Output of a DFT surrogate (not calculations):

crystal, symmetry, theory, result
Y5ScS6, C2/m, ML-r2SCAN, average linear thermal expansion coefficient at 300 K 11.6 10⁻⁶/K
Ca2TiO4, P4122, "ML-r2SCAN, quasi-harmonic to first order", αV/3 at 300 K (r2SCAN) 9.0 10⁻⁶/K
LaB, R-3m, ML-r2SCAN, average linear thermal expansion coefficient at 300 K 9.8 10⁻⁶/K
Sr4Sc7CdCo7O26, P-1, ML-r2SCAN, average linear thermal expansion coefficient at 300 K 8.5 10⁻⁶/K
KLi2AsS4, I-42m, ML-r2SCAN+rVV10, average linear thermal expansion coefficient at 300 K 24.3 10⁻⁶/K
Nb5MoN4, R-3m, "ML-r2SCAN, quasi-harmonic to first order", αV/3 at 300 K (r2SCAN) 5.9 10⁻⁶/K
ordered Mg0.5Hg0.5Nb4Al0.5In0.5Sn6, P1, "ML-r2SCAN, quasi-harmonic to first order", αV/3 at 300 K (r2SCAN) 10.3 10⁻⁶/K
Zr6Si, I4/mcm, "ML-r2SCAN, quasi-harmonic to first order", αV/3 at 300 K (r2SCAN) 7.7 10⁻⁶/K